Formula  Theory  Remark  Density [g/cm³]
amorphous Ti67Mg21Zr12 oxide  ML-r²SCAN+rVV10  a learned potential made the glass  4.03